Estimated by a model fitted to DFT

PbSe(111) grown on AcCl$_3$(10$\bar{1}$0) / ML-predicted r2SCAN+rVV10 / work of separation 0.3 J/m2
V$_3$S(110) grown on Tb(0001) / ML-predicted r2SCAN+rVV10 / work of separation 2.92 J/m2